Estimated by a model fitted to DFT

| compound | method | remark | result |
|---|---|---|---|
| α-Ti3SiC2(0001) grown on CsCl-type YbPd(111) | ML-r2SCAN+rVV10 | - | ideal work of separation (W_sep) 3.96 J m-2 |
| cubic LaMg2(111) grown on MAX-phase Ti2AlN(0001) | ML-r2SCAN+rVV10 | - | ideal work of separation (W_sep) 2.78 J m-2 |
| R-3m Ge4As2Te7(0001) on P63mc CdS(0001)B | ML-r2SCAN+rVV10 | - | ideal work of separation (W_sep) 0.4 J m-2 |
| tetragonal Pd4Se(001) grown on cubic cesium lead fluoride (100) | ML-r2SCAN+rVV10 | this method failed a lab check: work of separation | ideal work of separation (W_sep) 0.87 J m-2 |
| trirutile magnesium bismuthate (100) grown on sillenite Bi12GeO20(100) | ML-r2SCAN+rVV10 | - | ideal work of separation (W_sep) 1.24 J m-2 |
| α-V2C(010) grown on tetragonal lithium cyanamide (101) | ML-r2SCAN+rVV10 | this method failed a lab check: work of separation | ideal work of separation (W_sep) 1.48 J m-2 |
| trigonal Ni2In3(01-11) grown on cubic FeCo(110) | ML-r2SCAN+rVV10 | - | ideal work of separation (W_sep) 2.7 J m-2 |
| C15 NdPt2(111) grown on tetragonal Pt3Ge(101) | ML-r2SCAN+rVV10 | - | ideal work of separation (W_sep) 3.96 J m-2 |
| Pm-3n V3Si(111) on Fm-3m CoSi2(111) | ML-r2SCAN+rVV10 | - | ideal work of separation (W_sep) 5.04 J m-2 |
| hexagonal niobium nitride (10-11) grown on tetragonal tin dioxide (101) | ML-r2SCAN+rVV10 | this method failed a lab check: work of separation | ideal work of separation (W_sep) 4.11 J m-2 |
| CuPd(110)/hafnium disilicide (101) (C49 type) stack | ML-r2SCAN+rVV10 | this method has passed no lab check, and failed one on pairs that react | separation work 3.45 J m-2 |
| hexagonal zinc(10-10) grown on rhombohedral RbSmO2(0001) | ML-r2SCAN+rVV10 | this method failed a lab check: work of separation | ideal work of separation (W_sep) 0.39 J m-2 |
| CrB-type tantalum monoboride (001) grown on titanium dioxide (110) [P42/mnm] | ML-r2SCAN+rVV10 | this method failed a lab check: work of separation | ideal work of separation (W_sep) 2.03 J m-2 |
| rhodium(001)/tantalum nitride (001) (rock salt structure) stack | ML-r2SCAN+rVV10 | this method has passed no lab check, and failed one on pairs that react | separation work 4.42 J m-2 |
| Im-3m Li(110) on I4/mmm Y2BiO2(001) | ML-r2SCAN+rVV10 | - | ideal work of separation (W_sep) 1.91 J m-2 |
| indium monoselenide (0001) [P63/mmc] grown on trigonal calcium metaantimonate (10-11) | ML-r2SCAN+rVV10 | - | ideal work of separation (W_sep) 0.29 J m-2 |
| Fm-3m Al(100) on Fd-3m LiGa(110) | ML-r2SCAN+rVV10 | - | ideal work of separation (W_sep) 1.37 J m-2 |
| AlB2-type yttrium disilicide (10-11) grown on cubic Sr3SnO(100) | ML-r2SCAN+rVV10 | - | ideal work of separation (W_sep) 1.29 J m-2 |
| fcc silver(111) grown on tetragonal Hf3Si2(100) | ML-r2SCAN+rVV10 | - | ideal work of separation (W_sep) 2.42 J m-2 |
| hexagonal SrAg5(10-10) grown on monoclinic Pt3Si(110) | ML-r2SCAN+rVV10 | - | ideal work of separation (W_sep) 2.56 J m-2 |
| cubic ZrRh3(111) grown on rock-salt potassium hydride (100) | ML-r2SCAN+rVV10 | this method failed a lab check: work of separation | ideal work of separation (W_sep) 1.22 J m-2 |
| rhodium(001)/palladium silicide (0001) (Fe2P type) stack | ML-r2SCAN+rVV10 | this method has passed no lab check, and failed one on pairs that react | separation work 3.73 J m-2 |
| orthorhombic scandium monogermanide (010) grown on cubic indium phosphide (110) | ML-r2SCAN+rVV10 | this method failed a lab check: work of separation | ideal work of separation (W_sep) 1.46 J m-2 |
| orthorhombic indium phosphate (001) grown on cubic thallium bromide (110) | ML-r2SCAN+rVV10 | - | ideal work of separation (W_sep) 0.89 J m-2 |